Estimated by a model fitted to DFT

Compound	Symmetry	Case	Functional	Remark	Result
wurtzite GaN	P63mc	Fe substituting for Ga paired with a Te_N substitution	ML-estimated HSE06	-	binding energy with pair and constituents neutral 1.55 eV
monoclinic HfO2	P21/c	nearest-neighbor pair of interstitial N and substitutional Re on the Hf sublattice	estimated HSE06	-	binding energy for all-neutral constituents 2.08 eV
SiGe, ordered as zinc blende (the real alloy is random)	-	nearest-neighbor pair of P at a Si site and F on the Ge site	ML-estimated HSE06	shallow levels aren't counted	thermodynamic charge transition level (0/-1) from the valence band 1.01 eV
zinc-blende ZnS	F-43m	I_S-P_Zn complex	estimated HSE06	-	energy gain upon I_S(+1) + P_Zn(-1) → I_S–P_Zn(0) 1.2 eV